Cu2B2SeO3 [C2], at 300 K by ML-r2SCAN meta-GGA -> κ_L (isotopically pure) 4.5 W/(m·K)
spinel MgCr₂S₄, T = 300 K by ML-r2SCAN meta-GGA -> κ_L (isotopically pure) 21.4 W/(m·K)
NaCsTe [P4/nmm] by ML-r2SCAN+rVV10 -> average LTC at 300 K excluding isotope scattering, from r2SCAN Boltzmann transport calculations 1.30 W/(m·K)
Cd₄Ag₈Ge₄Te₈Se₇S [C2] by ML-r2SCAN+rVV10 -> average LTC at 300 K excluding isotope scattering, from r2SCAN Boltzmann transport calculations 0.36 W/(m·K)
RaScO(AsO₄) [C2/c], T = 300 K by ML-r2SCAN meta-GGA -> κ_L (isotopically pure) 2.61 W/(m·K)
ZnNiPtO₄ (zinc nickel platinum oxide) [Imma], T = 300 K by ML-r2SCAN+U -> κ_L (isotopically pure) 36 W/(m·K)
Sb₂TeSe₃ [P1] by ML-r2SCAN meta-GGA -> average LTC at 300 K excluding isotope scattering, from r2SCAN Boltzmann transport calculations 0.74 W/(m·K)
HgMgTe₂ (mercury magnesium telluride) [Pna2₁] by ML-r2SCAN meta-GGA -> average LTC at 300 K excluding isotope scattering, from r2SCAN Boltzmann transport calculations 0.73 W/(m·K)